Neural-network predictions for real and hypothetical materials.

When GaSiInS (P3m1, trigonal) is calculated with ML-r2SCAN+rVV10 shifted to the HSE06 gap, the photon energy at which the direct absorption coefficient reaches 10 μm⁻¹ is 2.32 eV.
We ran ML-r2SCAN+rVV10 shifted to the HSE06 gap on BaRb2O2 (P2_1/c, monoclinic) and found that its photon energy at which the direct absorption coefficient reaches 10 μm⁻¹ is 4.11 eV.
We ran ML-r2SCAN shifted to the HSE06 gap on Sn2Sr3Ba (Pmc2_1, orthorhombic) and found that its photon energy at which the direct absorption coefficient reaches 10 μm⁻¹ is 1.33 eV.
We ran ML-r2SCAN+rVV10 shifted to the HSE06 gap on Cs2Se2 (Pbam, orthorhombic) and found that its photon energy at which the direct absorption coefficient reaches 10 μm⁻¹ is 3.20 eV.
When TaCu5O6 (C2/c, monoclinic) is calculated with ML-r2SCAN+U shifted to the HSE06 gap, the photon energy at which the direct absorption coefficient reaches 10 μm⁻¹ is 2.80 eV.
When Mn5Zr(PO4)6 (P21212) is calculated with ML-r2SCAN+U shifted to the HSE06 gap, the photon energy at which the direct absorption coefficient reaches 10 μm⁻¹ is 2.62 eV.
When CoTa2O6 (P321) is calculated with ML-r2SCAN+U shifted to the HSE06 gap, the photon energy at which the direct absorption coefficient reaches 10 μm⁻¹ is 4.58 eV.
When Sn3Li4F10 (C2/c, monoclinic) is calculated with ML-r2SCAN shifted to the HSE06 gap, the photon energy at which the direct absorption coefficient reaches 10 μm⁻¹ is 4.91 eV.
We ran ML-r2SCAN shifted to the HSE06 gap on TlAg(BF4)2 (R-3) and found that its photon energy at which the direct absorption coefficient reaches 10 μm⁻¹ is 8.01 eV.
When CsNaPo (P4/nmm) is calculated with ML-r2SCAN+rVV10 shifted to the HSE06 gap, the photon energy at which the direct absorption coefficient reaches 10 μm⁻¹ is 3.15 eV.
When PaLaON2 (P2_1/c, monoclinic) is calculated with ML-r2SCAN shifted to the HSE06 gap, the photon energy at which the direct absorption coefficient reaches 10 μm⁻¹ is 3.48 eV.
We ran ML-r2SCAN+U shifted to the HSE06 gap on FeSO2 (P1) and found that its photon energy at which the direct absorption coefficient reaches 10 μm⁻¹ is 3.53 eV.
We ran ML-r2SCAN+U shifted to the HSE06 gap on MgCoTeF6 (P312) and found that its photon energy at which the direct absorption coefficient reaches 10 μm⁻¹ is 5.17 eV.
We ran ML-r2SCAN shifted to the HSE06 gap on RbDyC2O6 (C2/c, monoclinic) and found that its photon energy at which the direct absorption coefficient reaches 10 μm⁻¹ is 7.62 eV.
We ran ML-r2SCAN+U shifted to the HSE06 gap on CrSnBi2O6 (P2_1/c, monoclinic) and found that its photon energy at which the direct absorption coefficient reaches 10 μm⁻¹ is 3.45 eV.
When WReTiSrO8 (Pnma, orthorhombic) is calculated with ML-r2SCAN+U shifted to the HSE06 gap, the photon energy at which the direct absorption coefficient reaches 10 μm⁻¹ is 2.12 eV.